Estimated by a model fitted to DFT

| Formula | Theory | Remark | Work of separation [J/m²] |
|---|---|---|---|
| Be(0001) on HfSiO4(100) (zircon structure) | ML-r2SCAN+rVV10 | this method failed a lab check: a work of adhesion's change between two substrates | 0.73 |
| Ir(001) in contact with SiO2(111) (α-cristobalite type) | ML-r2SCAN+rVV10 | this method failed a lab check: a work of adhesion's change between two substrates | 1.04 |
| rhombohedral Ni3Se2(10-11) with a CsCl-type PrCd(100) overlayer | ML-r2SCAN+rVV10 | - | 2.59 |
| P63/mmc Pt2Si3(0001) on P63/mmc NbSe2(0001) | ML-r2SCAN+rVV10 | - | 1.06 |
| I4/mmm Ca4P2O(001) on F-43m CdTe(110) | ML-r2SCAN+rVV10 | - | 0.72 |
| cubic HfPdSn(100) with a bcc Ta(110) overlayer | ML-r2SCAN+rVV10 | this method failed a lab check: work of separation | 3.08 |
| I4/mmm NbGa3(001) on Fm-3m NaCl(100) | ML-r2SCAN+rVV10 | this method failed a lab check: work of separation | 0.76 |
| rhombohedral B6As(10-11) with an orthorhombic SrRuO3(100) overlayer | ML-r2SCAN+rVV10 | this method failed a lab check: work of separation | 2.26 |
| orthorhombic AgCuS(110) with a cubic Ge(100) overlayer | ML-r2SCAN+rVV10 | - | 1.61 |
| tetragonal PrOI(001) with a hexagonal AuSn(10-11) overlayer | ML-r2SCAN+rVV10 | this method failed a lab check: work of separation | 0.32 |
| tetragonal MnO2(100) with an orthorhombic Cu3Sn(001) overlayer | ML-r2SCAN+rVV10 | this method failed a lab check: work of separation | 1.46 |
| R-3m LiPb(10-11) on Pm-3m YB6(111) | ML-r2SCAN+rVV10 | - | 1.08 |
| orthorhombic SrNbO3(100) with a D03 Fe3Al(110) overlayer | ML-r2SCAN+rVV10 | - | 2.54 |
| Fm-3m TbAs(100) on Pm-3m MgPd(100) | ML-r2SCAN+rVV10 | - | 1.97 |
| orthorhombic Pb3O4(110) with a rhombohedral CaCO3(10-11) overlayer | ML-r2SCAN+rVV10 | - | 0.62 |
| R-3m RbLaS2(0001) on P-3m1 CaMg2Bi2(0001) | ML-r2SCAN+rVV10 | - | 0.19 |
| cubic CrN(100) with a fcc Co(110) overlayer | ML-r2SCAN+rVV10 | this method failed a lab check: work of separation | 2.29 |
| D0a TaNi3(001) with a cubic RhSi(110) overlayer | ML-r2SCAN+rVV10 | - | 3.77 |
| C2/m Hf2Te(001) on Pm-3m K3OI(100) | ML-r2SCAN+rVV10 | this method failed a lab check: work of separation | 1.27 |
| AgMg(110) in contact with C49-structured HfSi2(111) | ML-r2SCAN+rVV10 | this method has passed no lab check, and failed one on pairs that react | 1.99 |
| P6/mmm YCu5(0001) on R-3c InF3(01-12) | ML-r2SCAN+rVV10 | this method failed a lab check: work of separation | 1.91 |
| defect chalcopyrite ZnIn2Se4(100) with a cubic LaS(100) overlayer | ML-r2SCAN+rVV10 | this method failed a lab check: work of separation | 1.15 |
| cubic MgAl2O4(111) with a cubic ScPd3(111) overlayer | ML-r2SCAN+rVV10 | this method failed a lab check: work of separation | 2.84 |
| R-3m RbSmS2(10-14) on I-42d CuInTe2(110) | ML-r2SCAN+rVV10 | - | 0.48 |